Predictions of a model fitted to DFT

Formula & Symmetry & System & Theory & Remark & Result \\
\hline
BaO5SiTi & C2/c & - & ML-r²SCAN & - & conduction-band effective mass 1.9 m_e \\
Li2Ge5Si3 & Cmc21 & - & ML-r²SCAN & - & bulk modulus 64 GPa \\
Co3F14Sc & Pmn21 & - & ML-r²SCAN+U and HSE06 & - & electronic dielectric constant 2.9 \\
As6BaSr2 & Cmmm & - & ML-r²SCAN+rVV10 & - & bulk modulus 44 GPa \\
AgPSr & P63/mmc & - & ML-r²SCAN+rVV10 & without LO-TO splitting & top zone-centre optical mode 241 1/cm \\
Rb2Re4Ru2Te11 & C2/c & - & ML-r²SCAN & - & modulus of rigidity (G) 14 GPa \\
Ir & Fm-3m & dilute As solute & ML-r²SCAN & - & solution enthalpy referenced to the pure solute element 1.6 eV \\
ScMo6Ga6 & P6/mmm & - & ML-r²SCAN & - & modulus of rigidity (G) 96 GPa \\
Si0.8125Ge0.1875/Si0.125Ge0.875 on GaAs(110) & - & - & ML-HSE06 + SOC & this method failed a lab check & VBO (Si0.8125Ge0.1875 − Si0.125Ge0.875) -0.4 eV \\
Ag2B2O3Se & C2 & at 300 K & ML-r²SCAN & - & lattice thermal conductivity κ_l in the absence of isotopic disorder 2.1 W/mK \\
amorphous germanium-selenium-sulfur (9 at.% Ge, 56 at.% Se and 35 at.% S) & - & - & ML-r²SCAN+rVV10 & a learned potential made the glass & ΔE_form 0.0 eV per atom \\
BaMnSc2S5 & Pmc21 & (120) surface & an ML model of the study of adsorption in HSE06 (starting from r²SCAN+rVV10's structures) & - & S adsorption energy (HSE06) -0.2 eV \\
MoSe2 monolayer on a PdBi2 electrode & - & - & ML-r²SCAN+rVV10 & - & unrelaxed work of adhesion 0.4 J m⁻² \\
PdFe/amorphous HfO2 interface & - & - & ML-r²SCAN & a learned potential made the glass; this method failed a lab check & effective workfunction Φ_eff 4.6 eV \\
CaLaVPbO6 & P1 & - & ML-HSE & - & electronic dielectric constant 4.8 \\
film of Zr5Ge3 on ZnO(10-10) & - & - & ML-r²SCAN with HSE06 band edges & this method failed a lab check & electron injection barrier -0.2 eV \\